ML-r²SCAN gives ErMgZn in P6̄m2 a R at λ = 450 nm of 51.3 %.